Surrogate-model predictions

- PtS2(0001) (P-3m1) with a ThN(100) (Fm-3m) overlayer: ML-estimated r2SCAN+rVV10 (remark: this method failed a lab check: work of separation) work of separation W_sep 1.92 J/m^2
- FeRh(100) (Pm-3m) with a TiO(20-1) (C2/m) overlayer: ML-estimated r2SCAN+rVV10 work of separation W_sep 3.94 J/m^2
- Pnma IrSi(010) on P63/mmc WS2(0001): ML-estimated r2SCAN+rVV10 (remark: this method failed a lab check: work of separation) work of separation W_sep 1.32 J/m^2
- NdHg(110) (Pm-3m) with a SrHg(110) (Pm-3m) overlayer: ML-estimated r2SCAN+rVV10 work of separation W_sep 1.67 J/m^2